Estimates only: a machine-learned model predicted what each named method would give, and no value below is a calculation or measurement. Some random noise has been added.

Within the ML-estimated r2SCAN meta-GGA approximation, the bulk-to-interface transfer energy (dopant energy at the best interface site minus that in the semiconductor) for the S_i defect at the buried interface of a-In0.8Nb0.2O1.7-covered Si(001) (remark: an idealized interface; a learned potential made the glass) takes the value -3.6 eV.
ML-estimated r2SCAN meta-GGA predicts the dopant segregation energy (positive if the dopant prefers the semiconductor interior to every interface site) for substitutional Mg on the Si site in the interfacial region of Au2Ga/Si(110) (remark: an idealized interface) to be -2.3 eV.
Evaluating the segregation energy (energy change on moving the dopant from inside the semiconductor to its most stable interface site) for substitutional Ge at the junction of Sc5Si3 and Si(111) (remark: an idealized interface) with ML-estimated r2SCAN meta-GGA gives about -0.1 eV.
The ML-estimated r2SCAN meta-GGA data give the segregation energy (negative when the best interface site is more stable than a site inside the semiconductor) for one Li atom in an interstitial position at the boundary between Si(001) and a film of Ga (remark: an idealized interface) as -0.8 eV.
The short answer is that the ML-estimated r2SCAN meta-GGA segregation energy (negative when the best interface site is more stable than a site inside the semiconductor) for As on the Si sublattice in the interfacial region of TiB2 (AlB2 type)/Si(111) (remark: an idealized interface) is -0.90 eV.
Density functional theory with ML-estimated r2SCAN meta-GGA puts the interface segregation energy (referenced to the dopant inside the semiconductor, negative if the best interface site attracts it) for a single Sb atom replacing Si at the interface between a-Zr0.9Y0.1O1.95 and Si(001) (remark: an idealized interface; a learned potential made the glass) at -0.4 eV.
When the Ta_i defect at the plane of contact between NbGe2 and Si(111) (remark: an idealized interface) is treated with ML-estimated r2SCAN meta-GGA, the segregation energy per atom (most stable interface position minus a position inside the semiconductor) is -1.64 eV.
In the case of the Sc_i defect at the plane of contact between PtGe2 (CaCl2 type) and Si(110) (remark: an idealized interface), the interfacial segregation energy from ML-estimated r2SCAN meta-GGA is -3.42 eV.
Density functional theory with ML-estimated r2SCAN meta-GGA puts the interfacial segregation energy for a single Cl interstitial at the interface that Si(111) forms with La (remark: an idealized interface) at -6.25 eV.
With the ML-estimated r2SCAN meta-GGA functional, the interfacial dopant segregation energy for a single As atom replacing Si at the buried interface of a-ScTaO4-covered SiGe(001) (remark: an idealized interface; a learned potential made the glass) works out to -0.1 eV.
ML-estimated r2SCAN meta-GGA predicts the interface segregation energy for an interface between Y3Si5 and SiGe(110) containing a single Zn atom replacing Si (remark: an idealized interface) to be -0.5 eV.
Applied to Sn on a host lattice site at the plane of contact between YB2 (relaxed from COD 1510853) and Si(111) (remark: an idealized interface), ML-estimated r2SCAN meta-GGA gives the best-site segregation energy as 0.0 eV.
For a single P atom replacing Si placed at the WNi4 (relaxed from COD 1523560)-on-Si(110) interface (remark: an idealized interface), we find the ML-estimated r2SCAN meta-GGA segregation energy (best interface site versus semiconductor bulk, negative values favour pile-up) to be -0.7 eV.
The ML-estimated r2SCAN meta-GGA prediction for the interfacial dopant segregation energy of an interstitial Ru atom where Ti (hcp) meets Si(110) (remark: an idealized interface) is -2.7 eV.
Density functional theory with ML-estimated r2SCAN meta-GGA puts the interface segregation energy (lowest-energy interface site minus semiconductor bulk site) for an extra Sc atom between lattice sites at the junction of a-Zr0.9Al0.1O1.95 and Si(001) (remark: an idealized interface; a learned potential made the glass) at about -3.3 eV.
